These calculated values have been blurred a little, so none is exact

4H-SiC, one F atom in an interstitial position and the C_i defect on neighbouring sites by approximate HSE06 => pair binding energy at total charge -1 0.64 eV
diamond cubic Si in Fd-3m, N_Si-Ni_i pair by approximate HSE06 => binding energy (positive if they attract) (N_Si(+1) + Ni_i(0) → N_Si–Ni_i(+1)) 0.44 eV
InGaZnO4 in P2/m, W substituting for In beside F replacing an O atom, an ordered alloy by approximate HSE06 => pair binding energy for a Fermi level at the conduction band's bottom -0.45 eV
diamond (C), B_C-Be_C pair by approximate HSE06 => binding energy, neutral complex from neutral partners 2.28 eV
bulk 2H-WSe2, N on Se's site next to a vacancy of W by approximate HSE06 => complex binding energy for total charge -3 -0.97 eV
alpha-Al2O3, complex of substitutional carbon on the oxygen sublattice and a Ge_Al substitution by approximate HSE06 => binding energy, neutral complex from neutral partners 3.76 eV
wurtzite ZnO, complex of the Zn monovacancy and the F_O substitutional defect at nearest-neighbour separation by approximate HSE06 => pair binding energy (F_O(+1) + v_Zn(-1) → F_O–v_Zn(0)) 1.28 eV
wurtzite GaN, F_N substitutional defect in the first coordination shell of one F atom in place of a host N atom by approximate HSE06 => binding energy with the Fermi level at the valence band's top -1.64 eV
MgO in Fm-3m, Sc_Mg substitutional defect as a nearest neighbour of an empty Mg lattice site by approximate HSE06 => binding energy for Sc_Mg(+1) + v_Mg(-1) → Sc_Mg–v_Mg(0) 0.98 eV
bixbyite Sc2O3, nearest-neighbor pair of fluorine on the oxygen site and a F_O substitution by approximate HSE06 => binding energy of the pair in charge state +2 -0.52 eV
B3 AlAs, nearest-neighbour configuration of a single Be atom replacing Al and one Si atom in place of a host Al atom by approximate HSE06 => binding energy (positive if they attract) (Fermi level at mid-gap) 0.37 eV
HfZrO4 in Pc, nearest-neighbor pair of silicon substituting for hafnium and a carbon atom occupying an oxygen site, an ordered alloy by approximate HSE06 (remark: the host may rearrange around C_O–Si_Hf(+6); C_O–Si_Hf(+6) may not be converged; the host may rearrange around C_O(+6); C_O(+6) may not be converged) => binding energy (positive if they attract) (C_O(+6) + Si_Hf(0) → C_O–Si_Hf(+6)) 2.74 eV
quartz (SiO2) in P3221, N_O-Na_i pair by approximate HSE06 => binding energy (positive if they attract) (N_O(-1) + Na_i(+1) → N_O–Na_i(0)) 1.58 eV
A-La2O3, nearest-neighbour pair of a single Ge atom replacing La and the F-on-O substitution by approximate HSE06 => fixed-charge binding energy for F_O(+1) + Ge_La(+1) → F_O–Ge_La(+2) 0.16 eV
alpha-SnO in P4/nmm, one Na atom in place of a host Sn atom in the first coordination shell of N at a site normally held by O by approximate HSE06 => equilibrium binding energy at mid-gap -0.98 eV
β-Ga2O3 in C2/m, Cl on the O sublattice with substitutional N on the O site as its nearest neighbour by approximate HSE06 => binding energy (positive if they attract) (Cl_O(+1) + N_O(-1) → Cl_O–N_O(0)) 0.46 eV
bixbyite In2O3, complex of a C_O substitution and a vacant oxygen site by approximate HSE06 => binding energy of the neutral pair 1.84 eV
rutile GeO2, substitutional F on the O sublattice beside a F atom occupying an O site by approximate HSE06 => binding energy (positive if they attract) (F_O(+1) + F_O(+1) → F_O–F_O(+2)) -0.3 eV
monoclinic ZrO2 in P21/c, F_O substitutional defect immediately neighbouring F substituting for O by approximate HSE06 => binding energy (positive if they attract) (F_O(0) + F_O(+1) → F_O–F_O(+1)) 0.01 eV
polar orthorhombic HfO2, nearest-neighbor pair of Si on the Hf site and F substituting for O by approximate HSE06 => reaction energy gain for F_O(+1) + Si_Hf(0) → F_O–Si_Hf(+1) 0.78 eV
bulk hexagonal BN, complex of C at a site normally held by B and C on the B sublattice at nearest-neighbour separation by approximate HSE06 => neutral binding energy 0.07 eV
2H-MoS2 in P63/mmc, C in place of one S atom next to N substituting for S by approximate HSE06 => binding energy at E_F = the conduction band's bottom -0.36 eV
anatase (TiO2), F on the O site next to Mg in place of one Ti atom by approximate HSE06 => binding energy (Fermi level at the conduction band's bottom) 0.67 eV
rutile SnO2, interstitial H beside F replacing an O atom by approximate HSE06 => binding energy associated with F_O(+1) + H_i(+1) → F_O–H_i(+2) -0.09 eV
bulk 2H-WS2, Nb on W's site next to a vacancy of W by approximate HSE06 => binding energy (positive if they attract) (Nb_W(-1) + v_W(0) → Nb_W–v_W(-1)) -0.04 eV
cubic Y2O3, substitutional Ge on the Y sublattice paired with Ge on the Y site by approximate HSE06 => binding energy (positive if they attract) (Ge_Y(-1) + Ge_Y(+1) → Ge_Y–Ge_Y(0)) 1.35 eV
HfSiO4 in I41/amd, P on Si's site next to interstitial H by approximate HSE06 => pair binding energy at total charge +2 -0.3 eV
zinc-blende CdTe, extra, interstitial H atom paired with a H atom at an interstitial site by approximate HSE06 => binding energy (Fermi level at the conduction band's bottom) 2.41 eV
rhombohedral LaAlO3 in R-3c, nearest-neighbour pair of Mg on the Al sublattice and Mg at a site normally held by Al by approximate HSE06 => energy released by the reaction Mg_Al(-1) + Mg_Al(-1) → Mg_Al–Mg_Al(-2) 0.09 eV
germanium, Al_Ge-Sb_Ge complex by approximate HSE06 => binding energy (attraction positive) for Al_Ge(-1) + Sb_Ge(+1) → Al_Ge–Sb_Ge(0) 0.66 eV
SiGe, ordered as zinc blende (the real alloy is random), vacant Si site beside a C atom occupying a Si site by approximate HSE06 (remark: C_Si–v_Si(0) can rearrange into a lower defect; C_Si–v_Si can rearrange into a lower defect; C_Si(0) can rearrange into a lower defect) => reaction energy gain for C_Si(0) + v_Si(0) → C_Si–v_Si(0) 0.21 eV
tetragonal SrTiO3, Na occupying one Sr site directly beside one Nb atom in place of a host Ti atom by approximate HSE06 (remark: sensitive to the host's soft mode; the perfect host can distort, which the reference lacks) => charge-conserving binding energy for Na_Sr(-1) + Nb_Ti(+1) → Na_Sr–Nb_Ti(0) 0.13 eV